Within ML-DFT-r2SCAN, Rb2TeSe3 (Cmc2_1, orthorhombic) is found to have a compression modulus of 11.9 GPa.

The (102) facet of BaLa2MgO5 (I4/mcm, tetragonal) was studied in ML-DFT-r2SCAN, where its ionisation energy equals 4.28 eV.

Within ML-DFT-r2SCAN, Ac4Ni15Zn (P4/mmm, tetragonal) is found to have a G of 41.1 GPa.

Within ML-r²SCAN+rVV10, the (010) facet of CuIn2AsTe2 (Cc, monoclinic) is found to have an ionisation energy of 4.81 eV.

Within ML-r²SCANh, Ba13CaTaGe3N15 (Cmcm, orthorhombic) is found to have a predicted energy gap of 1.90 eV.

Si1−xGex (x = 0.84375)/Si1−xSnx (x = 0.0625) on Si(001) was studied in ML-HSE06 with spin–orbit coupling (remark: this method failed a lab check), where its valence band offset ΔEv (positive if lower in Si0.9375Sn0.0625) equals 0.63 eV.

Within ML-DFT-HSE06, the (010) surface of RuSbS (P21/c) (from the bulk band edges) is found to have an ionisation energy of 5.42 eV.

AlCo2Ni7PdPtRh6 (F-43m, cubic) was studied in ML-DFT-r2SCAN, where its Drude plasma frequency equals 4.60 eV.

Within ML-DFT-r2SCAN, the (010) facet of Zn4In2Sb3I5 (Pmm2, orthorhombic) is found to have an ionisation energy of 5.40 eV.

amorphous As49Si37Se14 was studied in ML-r²SCAN+rVV10 (remark: a learned potential made the glass), where its energy of formation equals -0.02 eV per atom.

amorphous Si0.7Ta0.22Y0.08O1.43N0.43 was studied in ML-DFT-r2SCAN (remark: a learned potential made the glass), where its predicted band gap Eg including band-tail states equals 2.75 eV.

an OsB2 contact on InP (001) was studied in ML-r²SCAN with HSE06 band edges (remark: this method failed a lab check), where its electron injection barrier equals 0.28 eV.